A fitted model's guesses for materials that may not exist (not simulated directly)

Li2PtSe2 (space group Cmc2_1, No. 36), point defect P(Se) by ML-HSE06 (remark: further charges may be stable) => (0/-) acceptor level below the conduction band 0.93 eV
β-Li3BN2, point defect Be(B) by ML-r2SCAN with HSE06 band edges (remark: further charges may be stable) => (0/-) acceptor level below the conduction band 3.70 eV
La2Ag2O2TeS (space group P4mm, No. 99), point defect V(La) by ML-HSE06 (remark: further charges may be stable) => (0/-) acceptor level below the conduction band 2.14 eV
GaAs (space group F-43m, No. 216), point defect Ru(Ga) by ML-HSE06 (remark: further charges may be stable) => (0/-) acceptor level below the conduction band 0.28 eV
Zn3SSe2 (space group Cc, No. 9), point defect V(Se) by ML-HSE06 (remark: further charges may be stable) => (0/-) acceptor level below the conduction band 0.32 eV
MoSe2 (space group P6_3/mmc, No. 194), point defect As(Se) by ML-r2SCAN+rVV10 with HSE06 band edges (remark: further charges may be stable) => (0/-) acceptor level below the conduction band 1.29 eV
CaMg4Ge2As4P2 (space group I-4, No. 82), point defect V(As) by ML-HSE06 (remark: further charges may be stable) => (0/-) acceptor level below the conduction band 0.81 eV
YZn3N3 (space group P6_3/mmc, No. 194), point defect Ir(Y) by ML-r2SCAN with HSE06 band edges (remark: further charges may be stable) => (0/-) acceptor level below the conduction band 0.63 eV
TcSeS (space group R3m), S on the Tc site by ML-r2SCAN+rVV10 with HSE06 band edges (remark: further charges may be stable) => (0/-) acceptor level below the conduction band 0.47 eV
ThCl4 (space group I41/amd), Ni on Th's site by ML-HSE06 (remark: further charges may be stable) => (0/-) acceptor level below the conduction band 4.27 eV
Be2Ge2As3P (space group C2, No. 5), point defect In(Ge) by ML-HSE06 (remark: further charges may be stable) => (0/-) acceptor level below the conduction band 1.33 eV
Rb2Sr2(CO3)3 (space group I2_13, No. 199), point defect Br(O) by ML-HSE06 (remark: further charges may be stable) => (0/-) acceptor level below the conduction band 2.78 eV